ML estimates for materials that may not exist.

| Formula | Space group | Method | n(589 nm) |
|---|---|---|---|
| C28H16Sc4O2Nb2 | P-1, no. 2 | ML-r2SCAN+rVV10 shifted to the HSE06 gap | 2.4 |
| Cs3Ba2NpS6 (cesium barium neptunium sulfide) | C2/m, no. 12 | ML-r2SCAN+rVV10 shifted to the HSE06 gap | 2.3 |
| C4H14O8P2Zn | C2/c | ML-r2SCAN+rVV10 shifted to the HSE06 gap | 1.6 |
| SrBi6O4(VO4)4 | P-1, no. 2 | ML-r2SCAN shifted to the HSE06 gap | 2.3 |
| KAsO(SO4)2 | P212121, no. 19 | ML-r2SCAN shifted to the HSE06 gap | 1.6 |
| Cs2Cr3F16 | R-3 | ML-r2SCAN+U shifted to the HSE06 gap | 1.7 |
| La2Yb6Sb2PdO8 | P-1, no. 2 | ML-r2SCAN shifted to the HSE06 gap | 2.7 |
| In2Ga4O9 (indium gallium oxide) | P-1, no. 2 | ML-r2SCAN+rVV10 shifted to the HSE06 gap | 1.9 |